# Machine-learning estimates for materials that may not exist (not simulated directly)

ML-DFT (r2SCAN) run on bismuth lutetium oxide BiLu3O6 (space group C2/m), temperature: 300 K finished: median speed of heat-carrying phonons = 2.2 km s⁻¹
ML-r2SCAN+rVV10 run on potassium holmium fluoride K3Ho2F9 (space group R-3c), temperature: 300 K finished: median speed of heat-carrying phonons = 1.8 km s⁻¹
ML-DFT (r2SCAN) run on AgCaO6Se2 (space group Pm), temperature: 300 K finished: median speed of heat-carrying phonons = 1.9 km s⁻¹
ML-r2SCAN+rVV10 run on Ca2GeS4Zn (space group R-3m), temperature: 300 K finished: median speed of heat-carrying phonons = 2.6 km s⁻¹
ML-DFT (r2SCAN) run on Al8Ba7Ga7InS32Sr (space group P-1), temperature: 300 K finished: median speed of heat-carrying phonons = 2.2 km s⁻¹
ML-r2SCAN+rVV10 run on CsNaVS3 (space group P21), at 300 K finished: median speed of heat-carrying phonons = 1.7 km s⁻¹
ML-r2SCAN+rVV10 run on Li2GePb15O19 (space group Pnma), at 300 K finished: median speed of heat-carrying phonons = 1.4 km s⁻¹
ML-r2SCAN+U run on BaNiO8P2 (space group R-3), temperature: 300 K finished: median speed of heat-carrying phonons = 3.0 km s⁻¹
ML-r2SCAN+rVV10 run on niobium palladium selenide Nb2Pd3Se8 (space group Pbam), temperature: 300 K finished: median speed of heat-carrying phonons = 1.9 km s⁻¹
ML-r2SCAN+U run on AgAu2LiO6Ti2 (space group Ama2), temperature: 300 K finished: median speed of heat-carrying phonons = 2.5 km s⁻¹
ML-r2SCAN+U run on MgMn3B4SeO14 (space group P-1), at 300 K finished: median speed of heat-carrying phonons = 3.7 km s⁻¹
ML-r2SCAN+rVV10 run on cesium mercury tin selenide Cs2HgSnSe4 (space group P2/c), temperature: 300 K finished: median speed of heat-carrying phonons = 1.11 km s⁻¹